Estimates for ideal, clean interfaces

| compound | theory | remark | work of separation [J/m²] |
|---|---|---|---|
| P63/mcm Zr5Si3(10-11) on R-3m Ba3V2O8(01-12) | estimated r²SCAN+rVV10 | this method failed a lab check: work of separation | 1.39 |
| P63/mmc AuSn(10-11) on I-4 BAsO4(100) | estimated r²SCAN+rVV10 | this method failed a lab check: work of separation | 0.54 |
| tetragonal RbAgO(110) with a C49 ZrSi2(001) overlayer | estimated r²SCAN+rVV10 | this method failed a lab check: work of separation | 1.04 |
| hexagonal Ru7B3(0001) with a D03 LaMg3(100) overlayer | estimated r²SCAN+rVV10 | - | 3.69 |
| rock-salt KF(100) with a rhombohedral CaUO4(01-12) overlayer | estimated r²SCAN+rVV10 | - | 0.26 |
| tetragonal Ti4O5(101) with a fluorite-type PtIn2(111) overlayer | estimated r²SCAN+rVV10 | - | 2.52 |
| tetragonal CuInS2(101) with a hexagonal PtSn(10-10) overlayer | estimated r²SCAN+rVV10 | this method failed a lab check: work of separation | 1.05 |
| hexagonal WSe2(0001) with an α2-Ti3Al(10-10) overlayer | estimated r²SCAN+rVV10 | this method failed a lab check: work of separation | 1.31 |
| orthorhombic CaCl2(100) with a tetragonal PrOI(001) overlayer | estimated r²SCAN+rVV10 | - | 0.17 |
| P-31m Ta2N(10-10) on Pm-3m TaIr3(110) | estimated r²SCAN+rVV10 | - | 4.99 |
| I41/amd Mo2N(100) on I4/mmm WSi2(101) | estimated r²SCAN+rVV10 | - | 3.19 |
| Pnnm RuSb2(010) on Pnnm OsSb2(010) | estimated r²SCAN+rVV10 | - | 3.1 |
| P4/nmm ZrSiS(001) on Pnma SrZrO3(010) | estimated r²SCAN+rVV10 | this method failed a lab check: work of separation | 0.68 |
| cubic BaMoO3(100) with a hexagonal Be(0001) overlayer | estimated r²SCAN+rVV10 | - | 1.78 |
| antiperovskite K3OI(100) with a rock-salt LuN(100) overlayer | estimated r²SCAN+rVV10 | - | 0.91 |
| Fd-3m Bi2Ru2O7(110) on Fm-3m Cs2TeCl6(110) | estimated r²SCAN+rVV10 | this method failed a lab check: work of separation | 0.57 |
| Cmcm ScGe2(021) on Pm-3m HoHg(100) | estimated r²SCAN+rVV10 | - | 2.81 |
| A15 Nb3Te(100) with a tetragonal Fe2B(001) overlayer | estimated r²SCAN+rVV10 | - | 4.45 |
| orthorhombic Pd3B(010) with a tetragonal CuAl2(110) overlayer | estimated r²SCAN+rVV10 | - | 3.6 |
| tetragonal ZrAl3(101) with a WC-type MoP(10-11) overlayer | estimated r²SCAN+rVV10 | - | 3.15 |
| Fd-3m LuIr2(111) on P63/mmc Os(0001) | estimated r²SCAN+rVV10 | - | 5.58 |
| trigonal MgBe2N2(0001) with an orthorhombic BaAg2(011) overlayer | estimated r²SCAN+rVV10 | this method failed a lab check: work of separation | 0.57 |
| antifluorite Ir2P(100) with an orthorhombic Pt3Ge2(001) overlayer | estimated r²SCAN+rVV10 | - | 3.46 |
| P-31c Ti3O(0001) on I4/mmm TaNi2(001) | estimated r²SCAN+rVV10 | - | 4.93 |